These calculated values have been blurred a little, so none is exact

| Compound | Symmetry | System | Functional | Transition level below conduction band (+2/0) [eV] |
|---|---|---|---|---|
| polar orthorhombic HfO2 | Pca21 | interstitial H atom and Ta on the Hf sublattice on neighbouring sites | approximate HSE06 | 2.1 |